Estimated by a model fitted to DFT

surrogate HSE06 gives interstitial Co in the first coordination shell of Ta substituting for Hf in monoclinic HfO2 an association energy for Ta_Hf(-1) + Co_i(-1) → Ta_Hf–Co_i(-2) of 0.32 eV. estimated HSE06 gives a nearest-neighbor pair of Se on the Si site and N in place of one C atom in 4H-SiC (remark: shallow levels aren't counted) a +3/+2 charge-state transition energy above the VBM of 0.46 eV. ML-predicted HSE06 gives the 1NN complex of Te on the O sublattice with Nb on the Zr sublattice in monoclinic ZrO2 (space group P21/c) (remark: shallow levels aren't counted) a charge transition level (-1/-2) below the conduction band minimum of 0.07 eV. ML-predicted HSE06 gives As on the N site next to an extra, interstitial C atom in wurtzite GaN (space group P63mc) a binding energy for E_F pinned at mid-gap of 0.37 eV. ML-HSE06 gives a nearest-neighbor pair of scandium in place of one aluminum atom and iron substituting for aluminum in wurtzite AlN (space group P63mc) a charge-neutral pair binding energy of 0.05 eV.